# Machine-learning estimates for possibly hypothetical materials (not calculations)

ML-r2SCAN+rVV10 run on amorphous Ba60Si40 oxide (remark: a learned potential made the glass) finished: formation energy = -3.19 eV/atom
ML-r2SCAN meta-GGA run on largely disordered Ti3Ni on amorphous ZrO2 with 4.5 O/nm² between them (remark: a learned potential made the glass; this method failed a lab check) finished: effective work function = 3.64 eV
ML-GGA-PBEsol run on Zr3Cr(110) (Pm-3n, no. 223) finished: work function = 3.56 eV
ML-HSE06 hybrid DFT run on a-SiO2-SrO-La2O3-Y2O3 (molar ratio 41.7:39.3:16.1:3) (remark: a learned potential made the glass) finished: estimated gap with tail states = 5.24 eV
ML-r2SCAN+rVV10 run on CaInAlS4 (Cmcm, no. 63) (remark: without LO-TO splitting) finished: top optical phonon = 488 cm⁻¹
ML-r2SCAN meta-GGA run on BaSrGa(001) (I4mm, no. 107) finished: surface energy = 0.39 J/m²
ML-r2SCAN with HSE06 band edges run on NbSi2–GaN(0001) interface (remark: this method failed a lab check) finished: electron barrier = 0.83 eV
ML-r2SCAN meta-GGA run on Zr4BN2 (Fmmm, no. 69) finished: shear modulus = 114 GPa
ML-r2SCAN meta-GGA run on Li4MgSn (P-3m1), (0001) surface finished: surface energy = 0.49 J/m²
ML-r2SCAN meta-GGA run on TbSbAs2O8(100) (I-4m2, no. 119) finished: adsorption energy of NH3 by r2SCAN = -1.21 eV
an ML model of a learned potential run on amorphous Sb49Sr38Y13 oxynitride with 26% N finished: density = 4.71 g/cm³
ML-r2SCAN+rVV10 run on Na3PdGa3O8 (P2_1/m, no. 11) finished: estimated band gap = 2.05 eV
ML-HSE06+SOC run on Ge/Hg0.3125Mg0.6875S interface, coherently strained to (001)-oriented GaP (remark: this method failed a lab check) finished: hole barrier from the first layer into the second = 2.15 eV
ML-r2SCAN+rVV10 with HSE06 band edges run on Nb3B4(101)/FeF2(110) (remark: this method failed a lab check) finished: electron barrier = 2.19 eV
ML-r2SCAN+U run on ordered Zn0.5Cd0.5MoO4 (Pmm2, no. 25) (remark: without LO-TO splitting) finished: top optical phonon = 943 cm⁻¹
ML-r2SCAN+rVV10 run on PdCoO2(01-12) deposited on OsAs2(101) (remark: this method failed a lab check) finished: work of separation = 1.99 J/m²
ML-r2SCAN meta-GGA run on In3Cu5Pd13Pt (I4mm, no. 107) finished: shear modulus = 51 GPa
ML-r2SCAN with HSE06 band edges run on ordered In0.125Ga0.875N (Cm, no. 8), Sn_In (remark: further charges may be stable) finished: transition level above valence band (+1/0) = 2.71 eV
ML-r2SCAN+rVV10 run on Ba5Bi3H (I4/mcm), at 300 K finished: isotopically pure lattice thermal conductivity = 0.59 W/(m K)
ML-r2SCAN with hybrid band edges run on 4H-SiC–Hf0.6Ti0.4O1.45N0.36 interface (remark: a learned potential made the glass; this method failed a lab check) finished: electron barrier = -0.33 eV
ML-HSE06+SOC run on InAs0.1875P0.8125/Al0.3125Ga0.6875As0.5625Sb0.4375 interface, coherently strained to (001)-oriented InP (remark: this method failed a lab check) finished: hole barrier from the first layer into the second = -0.54 eV
ML-r2SCAN+rVV10 run on Re(0001) deposited on RhSi(110) (remark: this method failed a lab check) finished: work of separation = 4.01 J/m²
ML-r2SCAN meta-GGA run on Th4MgSn3Bi4 (P4mm, no. 99) finished: plasma frequency = 3.36 eV
ML-r2SCAN meta-GGA run on MgRu gate electrode on ZrO2 (remark: a learned potential made the glass; this method failed a lab check) finished: effective work function = 3.56 eV